Machine-learning estimates, not calculations

Task: estimate the ML-estimated HSE result for the Ag-H pair (Ag_Mg–H_i) in MgO (magnesium oxide) in Fm-3m.
Answer: binding energy Eb for neutral pair from neutral constituents (isolated defects minus complex) 4.27 eV

Q: What does ML-predicted HSE give for Fe on La's site next to P on La's site in hexagonal La2O3 in P-3m1?
A: The binding energy Eb for (Fe_La–P_La) (q = -5) formed from Fe_La (q = -2) + P_La (q = -3) (isolated defects minus complex) is 0.17 eV.

Task: estimate the estimated HSE result for the Sc-Y pair (Sc_B–Y_B) in BN in F-43m.
Answer: binding energy Eb for (Sc_B–Y_B) (q = +2) formed from Sc_B (q = 0) + Y_B (q = +2) (isolated defects minus complex) 0.76 eV

Task: estimate the ML-HSE result for the Si-W pair (Si_O–W_Sc) in cubic Sc2O3.
Answer: binding energy Eb for (Si_O–W_Sc) (q = -3) formed from Si_O (q = -2) + W_Sc (q = -1) (isolated defects minus complex) 1.53 eV

Task: estimate the ML-HSE result for the F-H pair (F_i–H_i) in zinc-blende ZnSe in F-43m.
Answer: binding energy Eb for EF = Ev + Eg/2 (isolated defects minus complex) 0.96 eV

Q: What does ML-HSE give for the Fe-La pair (Fe_Cd–La_Cd) in sphalerite-type CdTe?
A: The binding energy Eb for (Fe_Cd–La_Cd) (q = +1) formed from Fe_Cd (q = 0) + La_Cd (q = +1) (isolated defects minus complex) is 0.17 eV.

Task: estimate the ML-predicted HSE result for the Sr-F pair (Sr_Ga–F_i) in wurtzite GaN.
Answer: binding energy Eb for (Sr_Ga–F_i) (q = -1) formed from Sr_Ga (q = -1) + F_i (q = 0) (isolated defects minus complex) 0.98 eV

Q: What does ML-HSE give for the K-Re pair (K_Zr–Re_Hf) in HfZrO4 (hafnium zirconium oxide) in Pc (ordered mixed crystal)?
A: The binding energy Eb for (K_Zr–Re_Hf) (q = -5) formed from K_Zr (q = -3) + Re_Hf (q = -2) (isolated defects minus complex) is -0.51 eV.

Task: estimate the ML-estimated HSE result for the Mg-K pair (Mg_Si–K_i) in beta-Si3N4.
Answer: binding energy Eb for (Mg_Si–K_i) (q = -1) formed from Mg_Si (q = -2) + K_i (q = +1) (isolated defects minus complex) 1.59 eV

Q: What does surrogate HSE give for the Sn-H pair (Sn_Al–H_i) in θ-Al2O3?
A: The binding energy Eb for EF = Ev + Eg/2 (isolated defects minus complex) is -0.54 eV.

Q: What does ML-HSE give for the Te-Cu pair (Te_O–Cu_i) in alpha-quartz SiO2?
A: The binding energy Eb for (Te_O–Cu_i) (q = -1) formed from Te_O (q = 0) + Cu_i (q = -1) (isolated defects minus complex) is 1.21 eV.

Task: estimate the surrogate HSE result for the Te-vacancy pair (Te_N–V_O) in Si2N2O in Cmc21.
Answer: binding energy Eb for (Te_N–V_O) (q = +1) formed from Te_N (q = +1) + V_O (q = 0) (isolated defects minus complex) 0.97 eV

Task: estimate the ML-predicted HSE result for the La-N pair (La_Zn–N_O) in wurtzite ZnO in P63mc.
Answer: binding energy Eb for (La_Zn–N_O) (q = +1) formed from La_Zn (q = +1) + N_O (q = 0) (isolated defects minus complex) 0.16 eV

Q: What does ML-estimated HSE give for the C-Co pair (C_W–Co_i) in 2H-WS2?
A: The binding energy Eb for p-type limit, EF = Ev (isolated defects minus complex) is 0.59 eV.

Q: What does estimated HSE give for the Mg-Na pair (Mg_Ti–Na_i) in anatase TiO2?
A: The binding energy Eb for n-type limit, EF = Ec (isolated defects minus complex) is 0.36 eV.

Task: estimate the estimated HSE result for the Sb-H pair (Sb_Si–H_i) in 3C-SiC.
Answer: binding energy Eb for n-type limit, EF = Ec (isolated defects minus complex) 0.64 eV

Task: estimate the surrogate HSE result for the C-Be pair (C_O–Be_i) in baddeleyite (ZrO2).
Answer: binding energy Eb for (C_O–Be_i) (q = +6) formed from C_O (q = +4) + Be_i (q = +2) (isolated defects minus complex) -0.73 eV

Task: estimate the surrogate HSE result for B on Be's site next to Sr on Be's site in wurtzite BeO in P63mc.
Answer: binding energy Eb for (B_Be–Sr_Be) (q = -5) formed from B_Be (q = -3) + Sr_Be (q = -2) (isolated defects minus complex) 1.01 eV

Task: estimate the ML-estimated HSE result for As on Ga's site next to In on Ga's site in β-Ga2O3 in C2/m.
Answer: binding energy Eb for neutral pair from neutral constituents (isolated defects minus complex) 0.05 eV

Task: estimate the ML-estimated HSE result for interstitial Be next to interstitial Be in wurtzite AlN in P63mc.
Answer: binding energy Eb for EF = Ev + Eg/2 (isolated defects minus complex) -0.98 eV

Q: What does estimated HSE give for the Ca-vacancy pair (Ca_Si–V_Si) in zircon (ZrSiO4)?
A: The binding energy Eb for (Ca_Si–V_Si) (q = +1) formed from Ca_Si (q = +1) + V_Si (q = 0) (isolated defects minus complex) is 2.49 eV.

Task: estimate the surrogate HSE result for the Cd-Ti pair (Cd_In–Ti_In) in zinc-blende InP.
Answer: binding energy Eb for (Cd_In–Ti_In) (q = -1) formed from Cd_In (q = -1) + Ti_In (q = 0) (isolated defects minus complex) 0.04 eV

Q: What does ML-predicted HSE give for Re on Hf's site next to Zr on Hf's site in HfO2 in Pca21?
A: The binding energy Eb for neutral pair from neutral constituents (isolated defects minus complex) is 0.01 eV.

Task: estimate the estimated HSE result for the N-Zn pair (N_O–Zn_Ge) in rutile GeO2 in P42/mnm.
Answer: binding energy Eb for EF = Ev + Eg/2 (isolated defects minus complex) 0.04 eV

Q: What does ML-predicted HSE give for Ca on Si's site next to interstitial O in diamond cubic Si in Fd-3m?
A: The binding energy Eb for (Ca_Si–O_i) (q = -1) formed from Ca_Si (q = -1) + O_i (q = 0) (isolated defects minus complex) is 0.67 eV.

Q: What does surrogate HSE give for B on C's site next to interstitial Cu in C in Fd-3m?
A: The binding energy Eb for p-type limit, EF = Ev (isolated defects minus complex) is 1.64 eV.

Q: What does ML-estimated HSE give for the Br-Cl pair (Br_O–Cl_i) in bixbyite In2O3?
A: The binding energy Eb for neutral pair from neutral constituents (isolated defects minus complex) is -0.33 eV.

Task: estimate the ML-predicted HSE result for the Al-Re pair (Al_Cu–Re_Cu) in cuprite (Cu2O).
Answer: binding energy Eb for neutral pair from neutral constituents (isolated defects minus complex) -0.22 eV

Task: estimate the ML-predicted HSE result for the Li-Ni pair (Li_i–Ni_i) in diamond-cubic Ge in Fd-3m.
Answer: binding energy Eb for (Li_i–Ni_i) (q = +1) formed from Li_i (q = +1) + Ni_i (q = 0) (isolated defects minus complex) 0.11 eV

Task: estimate the ML-HSE result for the Sc-Sc pair (Sc_B–Sc_B) in cubic BAs.
Answer: binding energy Eb for (Sc_B–Sc_B) (q = 0) formed from Sc_B (q = 0) + Sc_B (q = 0) (isolated defects minus complex) 0 eV

Task: estimate the ML-predicted HSE result for the C-W pair (C_Sb–W_Ga) in zinc-blende GaSb in F-43m.
Answer: binding energy Eb for (C_Sb–W_Ga) (q = -1) formed from C_Sb (q = -1) + W_Ga (q = 0) (isolated defects minus complex) 0.23 eV

Q: What does estimated HSE give for Nb on Al's site next to Sn on Al's site in zinc-blende AlAs in F-43m?
A: The binding energy Eb for n-type limit, EF = Ec (isolated defects minus complex) is 0.38 eV.